All results below come from a machine-learned surrogate that estimates what the named method would give; none is a calculation or measurement. Some random noise has been added.

This section concerns Ni(111) bonded to Hf-ended orthorhombic perovskite-structured SrHfO3(010) with an amount of C equivalent to 0.65 ML in between (remark: this method failed a lab check: a work of adhesion's change between two substrates), whose relaxed work of separation (impurity left on the energetically preferred surface) in ML-predicted r²SCAN+rVV10 is 0.66 J/m².
Result for Pt(111) on rock salt-structured VN(001) with Ti at 9.8 atoms per nm² between them (remark: not checked against measurements), ML-predicted r2SCAN level, relaxed work of separation: about 2.1 J/m².
ML-predicted r2SCAN relaxed adhesion energy (work per area to split the interface, minimized over which surface keeps the impurity) for the RuAl(110)/orthorhombic perovskite-structured YAlO3(100) junction incorporating an amount of Cr equivalent to 0.42 ML (remark: not checked against measurements): about 1.4 J/m².
For Sb(0001) on monazite-structured LaPO4(010) with an amount of Cr equivalent to 0.38 ML between them (remark: this method failed a lab check: a work of adhesion's change between two substrates), the relaxed work of separation (impurity left on the energetically preferred surface) expected from ML-predicted r²SCAN+rVV10 is about 0.5 J/m².
Method: ML-predicted r2SCAN; property: relaxed film-substrate work of separation; structure: a film of NiAl(110) on rock salt-structured HfN(001) with 3.3e14 atoms/cm² of F at the interface (remark: not checked against measurements); value: 0.73 J/m².
Entry for a film of W(110) on FeSi-structured RhSi(001) with 3.4e14 S atoms per square centimetre at the interface (remark: this method has passed no lab check, and failed one on pairs that react): ML-predicted r²SCAN+rVV10 relaxed work of separation (impurity left on the energetically preferred surface) = 1.65 J/m².
In ML-predicted r²SCAN+rVV10, the film-substrate work of separation (including relaxation, with the impurity remaining on the surface where it is more stable) associated with the W(110)/Ta-ended TaN(0001) (tungsten carbide type) stack with 1.1e15 H atoms per square centimetre between the layers (remark: this method has passed no lab check, and failed one on pairs that react) is 4.2 J/m².
Going by ML-predicted r2SCAN, the work of adhesion (energy per area to part the interface into relaxed surfaces, leaving the impurity where the energy is lower) for CuZn(110) in contact with Zr-ended 211 MAX-structured Zr2SnC(0001) across an interface containing F impurities at 1.3e15 cm⁻² (remark: not checked against measurements) should be 0.22 J/m².
Estimated relaxed work of adhesion for the Sb(0001)/C40-structured TaSi2(10-11) boundary decorated with 8.1 atoms/nm² of H (remark: not checked against measurements) (ML-predicted r2SCAN): about 0.5 J/m².
The work of separation for CuAu(101)/molybdenum disilicide-structured WSi2(101) with 4.6e14 S atoms per square centimetre between film and substrate (remark: not checked against measurements), according to ML-predicted r2SCAN, is 0.83 J/m².
Applied to Sn(100) on rhombohedral trifluoride-structured AlF3(01-12) with 8.3e14 Cr atoms per square centimetre where the two meet (remark: not checked against measurements), ML-predicted r2SCAN gives the work of separation (relaxed separated slabs minus the joined interface, per unit area, with the impurity on its preferred side) as about 0.63 J/m².
Modelling the In(101)-on-ZrO2(111) (baddeleyite type) interface carrying O at a coverage of 3/4 ML (remark: not checked against measurements) with ML-predicted r2SCAN, one finds that the film-substrate work of separation (including relaxation, with the impurity remaining on the surface where it is more stable) is 1.2 J/m².
Going by ML-predicted r2SCAN, the interfacial work of separation for the Sr(111)/W-ended tungsten carbide-structured WC(0001) interface with 4.3e14 Mn atoms per square centimetre (remark: not checked against measurements) should be 2.18 J/m².
Density functional theory with ML-predicted r2SCAN puts the work of adhesion (energy per area to part the interface into relaxed surfaces, leaving the impurity where the energy is lower) for C-ended ζ-Fe2N-structured W2C(110) covered first with a sheet density of 5.0e14 F atoms per cm² and then with Mo(110) (remark: not checked against measurements) at 1.74 J/m².
For In(101) deposited over 4.1 atoms of F per square nanometre on B-ended aluminium diboride-structured MgB2(0001) (remark: this method has passed no lab check, and failed one on pairs that react), the work of separation (relaxed, with the impurity staying on whichever surface gives the lower energy) at the ML-predicted r²SCAN+rVV10 level of theory is 1.5 J/m².
